Predictions of a model fitted to DFT for materials that may not exist.

At the ML-r²SCAN+U level, Cu2MnRh3O8 [R-3m] shows an estimated band gap of 0.00 eV.

According to ML-r2SCAN, copper niobium oxide (CuNb8O14) [Pbam] has an estimated band gap of 0.00 eV.